{"formula": "monoclinic lanthanum sesquioxide", "sg": "C2/m", "xc": "ML-r²SCAN", "static permittivity": 29.9}
{"formula": "tetragonal La2SiON2Cl2", "sg": "I-4", "xc": "ML-r²SCAN", "static permittivity": 16.7}
{"formula": "VSb3P2O15", "sg": "P4/n", "xc": "ML-r²SCAN", "static permittivity": 11.6}
{"formula": "orthorhombic Ti16O31", "sg": "Amm2", "xc": "ML-r²SCAN+U and HSE06", "static permittivity": 59.1}
{"formula": "monoclinic potassium tetrafluorocuprate(II)", "sg": "C2/m", "xc": "ML-r²SCAN", "static permittivity": 6.27}
{"formula": "monoclinic Ba2TaP4H12C6N3", "sg": "Cc", "xc": "ML-r²SCAN", "static permittivity": 7.2}
{"formula": "rhombohedral YSc(BO3)2", "sg": "R-3", "xc": "ML-r²SCANh", "static permittivity": 12.1}
{"formula": "Ag2MgSiSe4", "sg": "I-4", "xc": "ML-r²SCANh", "static permittivity": 8.2}
{"formula": "triclinic Cs5Ca3Sb2O10", "sg": "P1", "xc": "ML-r²SCAN+U", "static permittivity": 11.8}
{"formula": "LaVF6", "sg": "P-1", "xc": "ML-r²SCAN+U and HSE06", "static permittivity": 10.2}
{"formula": "orthorhombic C6H4CdN2O4S3", "sg": "P212121", "xc": "ML-r²SCANh", "static permittivity": 5.44}
{"formula": "monoclinic Sr3B2S6", "sg": "C2/c", "xc": "ML-r²SCAN", "static permittivity": 9.4}
{"formula": "K2CuAs", "sg": "Cmcm", "xc": "ML-HSEsol", "static permittivity": 10.0}
{"formula": "BaTi2O5", "sg": "Pnma", "xc": "ML-r²SCANh", "static permittivity": 18.4}
{"formula": "rhombohedral potassium hexafluoroaurate(V)", "sg": "R-3", "xc": "ML-r²SCAN", "static permittivity": 4.86}
{"formula": "triclinic Dy2Mn7Ni2Pt2O16", "sg": "P1", "xc": "ML-r²SCAN+U, with HSE06's ε∞", "static permittivity": 14.6}
{"formula": "orthorhombic Sr6MgTeAs4", "sg": "Cmc21", "xc": "ML-r²SCAN and r²SCAN+rVV10", "static permittivity": 14.8}
{"formula": "monoclinic Ba3SrIn2Ta2O12", "sg": "P21/m", "xc": "ML-r²SCAN", "static permittivity": 28.6}
{"formula": "Fe23O32", "sg": "Cm", "xc": "ML-r²SCAN+U and HSE06", "static permittivity": 18.5}
{"formula": "monoclinic CuCdGaS3", "sg": "Cm", "xc": "ML-r²SCAN", "static permittivity": 10.2}
{"formula": "orthorhombic strontium sulphite", "sg": "Pnma", "xc": "ML-r²SCAN", "static permittivity": 8.6}
{"formula": "LaLiMnSe3", "sg": "P-1", "xc": "ML-r²SCAN and HSE06", "static permittivity": 15.6}
{"formula": "NdInO3", "sg": "Pnma", "xc": "ML-r²SCAN", "static permittivity": 21.7}
{"formula": "orthorhombic CaMgF4", "sg": "Cmc21", "xc": "ML-r²SCAN and r²SCAN+rVV10", "static permittivity": 8.7}